Predictions of a model fitted to DFT for known or invented materials (not calculations):

Sn3Te2S (#71) was studied in ML-r²SCAN+rVV10, where its intensity reflection coefficient at 450 nm equals 69 %.

Sn3GaV12 (#47) was studied in ML-r2SCAN, where its intensity reflection coefficient at 450 nm equals 54 %.